Predictions of a model fitted to DFT for materials that may not exist (not first-principles results).

Calculations on MgZn2Te3 [Fdd2] with ML-r2SCAN yield a maximum energy harvesting figure of merit of 0.00 GPa.
With ML-r2SCAN, we obtain for Ga4SnS8 [R3m] a maximum energy harvesting figure of merit of 0.27 GPa.